Surrogate-model predictions

[surrogate r²SCAN+rVV10] Pm-3m YPt3(110) on Fm-3m Al(100): interface separation energy = 4.62 J m⁻²
[surrogate r²SCAN+rVV10] Na2Se(111) covered by PdAs2(111) (remark: this method failed a lab check: work of separation): interface separation energy = 0.57 J m⁻²
[surrogate r²SCAN+rVV10] cubic CdS(110) covered by FePt(001) (remark: this method failed a lab check: work of separation): interface separation energy = 1.74 J m⁻²
[surrogate r²SCAN+rVV10] ZrO2(101) (tetragonal zirconia type)/Pt3Sn(111) interface (remark: this method failed a lab check: a work of adhesion's change between two substrates): work of interfacial separation per unit area = 0.93 J m⁻²
[surrogate r²SCAN+rVV10] Co2AlSi2(0001) covered by CuS(0001): interface separation energy = 1.88 J m⁻²
[surrogate r²SCAN+rVV10] F-43m AgI(110) on F-43m GaN(100): interface separation energy = 1.11 J m⁻²
[surrogate r²SCAN+rVV10] Fm-3m MgSe(100) on Pm-3m Mg3NF3(100): interface separation energy = 0.5 J m⁻²
[surrogate r²SCAN+rVV10] Cu2CdGeTe4(110) covered by AgAlTe2(110): interface separation energy = 0.69 J m⁻²
[surrogate r²SCAN+rVV10] rhombohedral LaAlO3(10-14) covered by Nb3Te(110) (remark: this method failed a lab check: work of separation): interface separation energy = 2.29 J m⁻²
[surrogate r²SCAN+rVV10] CaTi2O4(010) covered by TiN(100): interface separation energy = 1.77 J m⁻²
[surrogate r²SCAN+rVV10] Li2PdO2(001) covered by CuAl2(101) (remark: this method failed a lab check: work of separation): interface separation energy = 1.58 J m⁻²
[surrogate r²SCAN+rVV10] Cd(0001) covered by TiTc(111): interface separation energy = 2.4 J m⁻²
[surrogate r²SCAN+rVV10] Fm-3m Ni(111) on Fm-3m NiO(100) (remark: this method failed a lab check: work of separation): interface separation energy = 1.33 J m⁻²
[surrogate r²SCAN+rVV10] P42/mnm RuO2(110) on P-4m2 CdZnTe2(001) [zincblende (100)] (remark: this method failed a lab check: work of separation): interface separation energy = 0.84 J m⁻²
[surrogate r²SCAN+rVV10] GaS(0001) covered by Cs(110) (remark: this method failed a lab check: work of separation): interface separation energy = 0.57 J m⁻²
[surrogate r²SCAN+rVV10] Pmmn RuB2(110) on P4/nmm NdSF(001) (remark: this method failed a lab check: work of separation): interface separation energy = 1.35 J m⁻²